These calculated values have been blurred a little, so none is exact.

With the approximate HSE06 hybrid DFT functional, the (0/−) thermodynamic transition level above the valence band edge for Al on Si's site next to Si on C's site in 4H-SiC (P63mc) works out to 1.3 eV.
According to approximate r2SCAN meta-GGA, the upper-bound estimate of the three-dimensional migration energy barrier for Ru migration by the interstitial mechanism in HfSiO4 (I41/amd, zircon-type, charge +1, unpaired electrons: 1) (remark: If the spin changes on the way, to 3 unpaired electrons, the barrier in r2SCAN could be as low as 1.05 eV; If the spin changes on the way, to 3 unpaired electrons, the barrier in HSE06 could be as low as 1.08 eV) equals 3.40 eV.
Method: approximate r2SCAN+rVV10; property: work of separation; structure: V3Sn (111) on a CeO2 (111) substrate (remark: this method failed a lab check: work of separation); value: about 3.37 J/m2.
The approximate HSE06 with spin–orbit coupling result for the E_seg relative to the bulk of a-Ti0.50Si0.50/Si (contact sample 14, dopant: B_Si, plane 2, site 1, NN: 4 Si) is -0.96 eV.
Estimated valence band offset ΔEv (positive if lower in the substrate) for MnTe (0001) covered by InSe (0001) [P63/mmc] (approximate r2SCAN+rVV10 with HSE06 band edges): -0.1 eV.
Using approximate HSE06 hybrid DFT, we find that the metastable (−/2−) thermodynamic transition level above the valence band edge for an aluminum atom occupying a zirconium lattice site complexed with a carbon atom occupying an oxygen lattice site in monoclinic zirconia (P21/c, monoclinic) is 3.3 eV.
For a carbon atom occupying a silicon lattice site complexed with a zirconium atom occupying a silicon lattice site in low quartz (silica) (remark: C_Si–Zr_Si(-2) has rearranged away from the named sites; the host may rearrange around C_Si–Zr_Si(-2); some electrons of C_Si(-2) may be the host's own; the host may rearrange around C_Si(-2)), the pair binding energy (positive = bound) for C_Si^{2-} + Zr_Si^{0} → (C_Si-Zr_Si)^{2-} expected from approximate HSE06 hybrid DFT is about 2.32 eV.
For the migration barrier for 3D percolation of C migration by the vacancy mechanism in Ge (Fd-3m, diamond-cubic, on Ge's site, paired with a vacancy of Ge, charge 0) (remark: The final single points moved r2SCAN's barrier by -0.16 eV, so it depends on the k-points, or on which electronic state a run finds; At the lowest form or the saddle a carrier is only weakly bound, and spreads over much of the supercell), approximate HSE06 hybrid DFT yields about 2.62 eV.
At the approximate HSE06 hybrid DFT level, the partitioning energy (bulk Al0.25Ga0.75N minus bulk GaN) for a substitutional Mg impurity (Al or Ga site) at the Al0.25Ga0.75N/GaN(0001) interface (2.85×10¹⁴ per cm²) is 0.00 eV.
Approximate HSE06 hybrid DFT segregation energy E_seg from the Al0.25Ga0.75N interior for interfacial N-site Te in the Al0.25Ga0.75N/GaN(0001) heterostructure (2.85×10¹⁴ per cm²): -0.25 eV.
Estimated band offset shift (AlN − GaN) for H_i at the AlN/GaN(0001) heterointerface (2.85×10¹⁴ per cm²) (approximate HSE06 hybrid DFT): -0.2 eV.
The predicted (−/2−) thermodynamic transition level above the valence band edge for Mg on Ga's site next to Mg on Ga's site in β-Ga2O3 (C2/m), using approximate HSE06 hybrid DFT, is about 1.5 eV.
With approximate r2SCAN meta-GGA, the E(d = 4.37 Å) − E(nearest pair) for q = +2 (lowest found) for Hf on Al's site next to Hf on Al's site in wurtzite AlN (P63mc) is about 0.0 eV.
Here the (3+/+) thermodynamic transition level below the conduction band edge for a magnesium atom occupying a silicon lattice site complexed with antisite silicon on the nitrogen sublattice in beta-silicon nitride is given by approximate HSE06 hybrid DFT as about 3.32 eV.
In the approximate r2SCAN+rVV10 with HSE06 band edges description of F-43m NbRuSb(110) on R-3m KSmS2(10-14) (remark: 4f levels left out), the conduction band offset ΔEc (positive if lower in the substrate) is -0.58 eV.
